Estimated by a model fitted to DFT

Compound	Functional	Remark	Work of separation [J/m²]
Im-3m K(111) on P4/mmm CuAu(101)	estimated r²SCAN+rVV10	-	1.27
film of PrOCl(001) [P4/nmm] on La2O2Te(101) [I4/mmm]	estimated r²SCAN+rVV10	-	0.32
Tl(0001) bonded to anti-anatase-structured Mo2N(100)	estimated r²SCAN+rVV10	this method has passed no lab check, and failed one on pairs that react	1.63
film of ThN(100) [Fm-3m] on Cu2ZnGeS4(001) [I-42m]	estimated r²SCAN+rVV10	this method failed a lab check: work of separation	1.94